crystal  symmetry  functional  estimated electronic band gap [eV]
C9H8V2O6  P-1  ML-HSE06  2.95